Estimates, from a fitted model

# ML-estimated band gap [eV]; ML-estimated mean atomic volume [Å³]; ML-estimated Debye temperature [K]
CsGdZn0.96Cd0.04S3: 3.7 27 220
Cd4PbTe3 (space group I4/mcm): 0.71 30 150
BN0.95S0.05: 5.5 8.8 1100
Se0.75O0.25: 2.1 24 170
AgHgSeBr (space group Pbam): 2.0 28 110
Al0.13Ga0.87As: 1.6 23 340
LiBi3(IO2)2: 2.4 21 180
CdH2O1.84S0.16: 3.9 10.6 290
NaGdSiTe4: 1.5 32 150
Y0.2La0.8O0.7H1.6: 2.9 13.1 370
SmPW2O9: 2.7 13.8 340
Mg3ZrSi2O9: 6.5 10.7 700
La3Sc13Fe2S26: 1.3 20 360
CsPb2Cl1.1Br3.9: 3.8 33 120
Pd0.08Mo0.92Te2: 0.63 25 190
Ba1.07Cr0.0009Se0.9291 (space group P63mc): 2.7 35 190